Estimates, from a fitted model

ML-estimated melting point [K]
NbSI3, 740
Eu3MoO6, 2000
TbK3F6, 1300
CuBi2Se3Al, 950
WSi, 2500
trigonal Nb2Ni4Te9 (#165), 1200
KPCSe, 590
cubic FeInSb6 (#204), 840
V2Ta2EuAl2O14, 1800
ZnCaBa2H2O5, 1300
Sr2CBrN2, 1300
Sr0.2Ba0.8F2, 1500
Ir2Co3, 1800
VP2NO7, 920
Ce5Si41, 1400
Sc3YbLa4O12, 2500